Estimated by a model fitted to DFT

## P-3m1 PtTe2(0001) on P4/nmm LaOF(101)
ML-predicted r²SCAN+rVV10 results
remark: this method failed a lab check: work of separation
W$_{sep}$: 0.45 J/m2